Within ML-r2SCAN, TiAgIn (No. 63) is found to have a smallest principal plasma frequency of 1.95 eV.
La2Pt4GaGe3 (P-4m2) was studied in ML-r2SCAN, where its smallest principal plasma frequency equals 2.47 eV.
Within ML-r2SCAN, MgAl3Fe3Au2O9 (P21/m) is found to have a smallest principal plasma frequency of 0.04 eV.
Ca2SnBi4 (I4/mmm) was studied in ML-r²SCAN+rVV10, where its smallest principal plasma frequency equals 4.89 eV.
Hf15Ta3Mo2C4N6 (P3m1) was studied in ML-r2SCAN, where its smallest principal plasma frequency equals 1.63 eV.
Within ML-r2SCAN, Ta4Ti4In5Mo2N7 (No. 119) is found to have a smallest principal plasma frequency of 1.25 eV.
Within ML-r2SCAN, InHfCu2Sn2 (No. 85) is found to have a smallest principal plasma frequency of 3.42 eV.
Within ML-r2SCAN, ordered Ag3In0.25Al0.75 (No. 160) is found to have a smallest principal plasma frequency of 7.20 eV.
Within ML-r2SCAN, Y3IrAu2In3 (No. 189) is found to have a smallest principal plasma frequency of 2.94 eV.
Within ML-r2SCAN, La2Pd4NbSb3 (No. 115) is found to have a smallest principal plasma frequency of 1.15 eV.
Within ML-r2SCAN, Ac4VO2 (R3m) is found to have a smallest principal plasma frequency of 1.24 eV.
Al15Tl5Ni2Pt3 (No. 62) was studied in ML-r2SCAN, where its smallest principal plasma frequency equals 2.08 eV.
Within ML-r2SCAN, V3Co36Ni14Ge2B18 (No. 11) is found to have a smallest principal plasma frequency of 1.53 eV.
Y3Ga9Co8Ni6Ir3 (Cm) was studied in ML-r2SCAN, where its smallest principal plasma frequency equals 2.20 eV.
Mg5Sn2Si2 (No. 64) was studied in ML-r2SCAN, where its smallest principal plasma frequency equals 2.03 eV.
Y2GaSi2 (No. 127) was studied in ML-r2SCAN, where its smallest principal plasma frequency equals 3.53 eV.